Predictions of a model fitted to DFT for known or invented materials.

Compound, Symmetry, Theory, Bulk elastic modulus [GPa]
Ca2 Zn1, Pnma, ML-r2SCAN, 25